# Estimates from a network trained on simulations for known or invented materials (not simulated directly)

Calculations on TiPdSi [P21/m, monoclinic] with ML-r2SCAN meta-GGA yield a Fermi velocity vF (rms) of 2.2 ×10⁵ m/s.

Calculations on Na3PaCl7 [Cm] with ML-r²SCAN+rVV10 shifted to the HSE06 gap yield a long-wavelength Δn of 0.017.

With ML-r2SCAN meta-GGA, we obtain for BaNiIn [P213] a bandgap calculated with spin–orbit coupling (SOC) of 0.0 eV.

Calculations on the (010) facet of Ba2LaGaTe5 [Cmc21, orthorhombic] with ML-r2SCAN meta-GGA yield a predicted Eg(surface) of 0.4 eV.